formula, symmetry, theory, modulus of hydrostatic compression [GPa]
orthorhombic BeNb3O6, "Cmc21, no. 36", ML-r²SCAN, 188
orthorhombic Sc2As5Al, "Immm, no. 71", ML-r²SCAN, 79
SrLa3Fe4S10, Pm, ML-r²SCAN, 66
monoclinic Ba3Zn4Mn2, "C2/m, no. 12", ML-r²SCAN, 29
orthorhombic Ru3Al2Ge, "Cmmm, no. 65", ML-r²SCAN, 233
trigonal Ba2SrSi6O12P2, "P-3, no. 147", ML-r²SCAN, 67
La5As4Te, Immm, ML-r²SCAN+rVV10, 69
Ti3MoBN, P-3m1, ML-r²SCAN, 203